Machine-learning estimates, not calculations

| formula | functional | remark | work of separation W_sep [J/m²] |
|---|---|---|---|
| Pm-3m Ca3SnO(110) on Fm-3m SrF2(110) | ML-r²SCAN+rVV10 | - | 1.05 |
| Cu3Au-type NbIr₃(110) on top of tetragonal Sn(100) | ML-r²SCAN+rVV10 | - | 3.77 |
| Sc-terminated ScB₂(0001) (aluminium diboride type)–Pd(001) interface | ML-r²SCAN+rVV10 | this method has passed no lab check, and failed one on pairs that react | 5.24 |
| cubic Ir(111) on top of cubic Yb(111) | ML-r²SCAN+rVV10 | - | 3.78 |
| B2 SmRh(111) on top of trigonal Ti₆O(0001) | ML-r²SCAN+rVV10 | - | 4.05 |
| Fm-3m LaBi(100) on C2/c ZnSiO3(110) | ML-r²SCAN+rVV10 | this method failed a lab check: work of separation | 1.15 |
| P-4m2 Ga2AsP(100) [zincblende (110)] on R-3 CaSnO3(01-12) | ML-r²SCAN+rVV10 | - | 1.24 |
| pyrochlore Bi₂Ru₂O₇(110) on top of cubic Mo₃Ga(110) | ML-r²SCAN+rVV10 | - | 3.65 |
| MgCu2-type ZrW₂(100) on top of trigonal Ag₂BaS₂(0001) | ML-r²SCAN+rVV10 | this method failed a lab check: work of separation | 2.49 |
| cubic ZrIr₃(100) on top of MgCu2-type YPt₂(110) | ML-r²SCAN+rVV10 | - | 3.85 |
| orthorhombic ScGe₂(021) on top of cubic CdS(110) | ML-r²SCAN+rVV10 | this method failed a lab check: work of separation | 0.98 |
| NaCl-type InTe(111) on top of hexagonal La(0001) | ML-r²SCAN+rVV10 | - | 1.92 |